Estimated by a model fitted to DFT

Q: What does ML-estimated HSE06 give for a F atom at an interstitial site beside In substituting for Si in 4H-SiC?
A: The binding energy (positive if they attract) (In_Si(-1) + F_i(+1) → In_Si–F_i(0)) is 0.71 eV.